Estimated by a model fitted to DFT

We ran estimated HSE on In_Al-Li_i in 2H-aluminium nitride (remark: shallow levels aren't counted) and found that its (+1/-1) thermodynamic transition level above the valence band edge is 5.16 eV.
When Ca_Ga-Sn_Ga in β-gallium sesquioxide is calculated with estimated HSE (remark: shallow levels aren't counted), the (+1/0) thermodynamic transition level above the valence band edge is 0.48 eV.
We ran ML-predicted HSE on Ga_Hf-La_Hf in zircon-type hafnium(IV) silicate (remark: shallow levels aren't counted) and found that its (0/-1) thermodynamic transition level above the valence band edge is 0.9 eV.
We ran ML-HSE on F on N's site next to a vacancy of N in wurtzite GaN (P63mc) (remark: shallow levels aren't counted) and found that its (+1/0) thermodynamic transition level above the valence band edge is 2.98 eV.
We ran ML-predicted HSE on C_O-W_Sn in alpha-tin(II) oxide (P4/nmm) (remark: shallow levels aren't counted) and found that its (+2/+1) thermodynamic transition level above the valence band edge is 0.51 eV.
When C_La-C_La in hexagonal lanthanum sesquioxide is calculated with surrogate HSE (remark: shallow levels aren't counted), the (+2/0) thermodynamic transition level above the valence band edge is 3.53 eV.
When As on O's site next to Zr on Hf's site in HfO2 (Pca21) is calculated with ML-predicted HSE (remark: shallow levels aren't counted), the (+3/+1) thermodynamic transition level above the valence band edge is 2.12 eV.
We ran ML-predicted HSE on Si_O-Si_Sn in rutile tin(IV) oxide (P4_2/mnm) (remark: shallow levels aren't counted) and found that its (+2/0) thermodynamic transition level above the valence band edge is 2.51 eV.
We ran ML-HSE on Ti_Ca-Ti_Ca in fluorite calcium difluoride (remark: shallow levels aren't counted) and found that its (+2/+1) thermodynamic transition level above the valence band edge is 5.82 eV.
When Sc_In-Sr_In in monoclinic indium gallium zinc oxide (InGaZnO4) (P2/m) (ordered mixed crystal) is calculated with ML-estimated HSE (remark: shallow levels aren't counted), the (+1/0) thermodynamic transition level above the valence band edge is 0.22 eV.
We ran ML-predicted HSE on Ca_B-Si_B in cubic boron nitride (BN) (F-43m) (remark: shallow levels aren't counted) and found that its (+1/0) thermodynamic transition level above the valence band edge is 0.7 eV.
When C_Si-K_i in beta-trisilicon tetranitride is calculated with ML-predicted HSE (remark: shallow levels aren't counted), the (-1/-3) thermodynamic transition level above the valence band edge is 4.82 eV.
When O_S-Co_i in cubic zinc monosulfide is calculated with estimated HSE (remark: shallow levels aren't counted), the (+1/0) thermodynamic transition level above the valence band edge is 3.04 eV.
When I_O-Sb_Ti in rutile titanium(IV) oxide (P4_2/mnm) is calculated with ML-predicted HSE (remark: shallow levels aren't counted), the (+2/+1) thermodynamic transition level above the valence band edge is 3.07 eV.
When Li_Y-S_O in bixbyite yttrium sesquioxide is calculated with ML-HSE (remark: shallow levels aren't counted), the (0/-2) thermodynamic transition level above the valence band edge is 2.6 eV.
When C_Si-Te_O in low quartz (silicon(IV) oxide) is calculated with surrogate HSE (remark: shallow levels aren't counted), the (0/-2) thermodynamic transition level above the valence band edge is 7.03 eV.
When Y_Mo-Y_Mo in 2H-moly disulfide (P6_3/mmc) is calculated with surrogate HSE (remark: shallow levels aren't counted), the (-1/-2) thermodynamic transition level above the valence band edge is 0.39 eV.
We ran ML-HSE on Sn_Sr-C_i in tetragonal strontium titanium trioxide (I4/mcm) (remark: shallow levels aren't counted) and found that its (+2/+1) thermodynamic transition level above the valence band edge is 2.52 eV.
We ran surrogate HSE on Mn_In-Si_In in zincblende indium monophosphide (F-43m) (remark: shallow levels aren't counted) and found that its (+1/0) thermodynamic transition level above the valence band edge is 0.23 eV.
We ran ML-predicted HSE on a H interstitial adjacent to a vanadium interstitial in α-aluminum(III) oxide (remark: shallow levels aren't counted) and found that its (+4/+3) thermodynamic transition level above the valence band edge is 1.91 eV.
When Sn on Sc's site next to interstitial H in cubic Sc2O3 (Ia-3) is calculated with ML-estimated HSE (remark: shallow levels aren't counted), the (0/-2) thermodynamic transition level above the valence band edge is 4.72 eV.
We ran ML-predicted HSE on B_Al-N_i in rhombohedral lanthanum aluminium oxide (remark: shallow levels aren't counted) and found that its (0/-1) thermodynamic transition level above the valence band edge is 2.75 eV.
When Mg_Zn-Nb_Zn in B4 zinc monoxide is calculated with surrogate HSE (remark: shallow levels aren't counted), the (+3/+2) thermodynamic transition level above the valence band edge is 1.51 eV.
We ran ML-HSE on V_C-F_i in 4H-carborundum (remark: shallow levels aren't counted) and found that its (+3/+2) thermodynamic transition level above the valence band edge is 0.43 eV.
When In_Si-Zn_Si in c-elemental silicon is calculated with ML-predicted HSE (remark: shallow levels aren't counted), the (+1/0) thermodynamic transition level above the valence band edge is 0.01 eV.
When Mg on Zr's site next to W on Zr's site in monoclinic ZrO2 (P21/c) is calculated with estimated HSE (remark: shallow levels aren't counted), the (0/-1) thermodynamic transition level above the valence band edge is 3.4 eV.
We ran surrogate HSE on Mn_Ga-N_P in zincblende gallium monophosphide (F-43m) (remark: shallow levels aren't counted) and found that its (-1/-2) thermodynamic transition level above the valence band edge is 2.11 eV.
We ran ML-estimated HSE on H_i-Li_i in cubic zinc telluride (remark: shallow levels aren't counted) and found that its (+2/0) thermodynamic transition level above the valence band edge is 0.69 eV.
We ran ML-predicted HSE on Re_In-Zn_In in cubic diindium trioxide (remark: shallow levels aren't counted) and found that its (+3/+2) thermodynamic transition level above the valence band edge is 1.69 eV.
We ran ML-estimated HSE on Li_Ge-V_O in α-quartz germanium(IV) oxide (P3_121) (remark: shallow levels aren't counted) and found that its (0/-1) thermodynamic transition level above the valence band edge is 2.59 eV.
When Fe_Cu-V_O in cubic red copper oxide (Cu2O) (Pn-3m) is calculated with ML-estimated HSE (remark: shallow levels aren't counted), the (0/-1) thermodynamic transition level above the valence band edge is 2.01 eV.
We ran ML-estimated HSE on W on Ga's site next to interstitial Li in zinc-blende GaSb (F-43m) (remark: shallow levels aren't counted) and found that its (+1/0) thermodynamic transition level above the valence band edge is 0.41 eV.